Estimated by a model fitted to DFT

Calculations on the Mg3Sb2 (10-11)/CdAs2 (100) interface with ML-predicted r2SCAN+rVV10 yield a work of separation of 0.91 J/m².
With ML-predicted r2SCAN+rVV10, we obtain for the Sc3InN (110)/TlBiS2 (10-14) interface (remark: this method failed a lab check: work of separation) a work of separation of 1.99 J/m².
With ML-predicted r2SCAN+rVV10, we obtain for the Cd (10-11)/Hf5Te4 (110) interface a work of separation of 1.09 J/m².
Calculations on Pnnm CuSe2(001) on P21/m ZrTe3(001) with ML-predicted r2SCAN+rVV10 yield a work of separation of 0.32 J/m².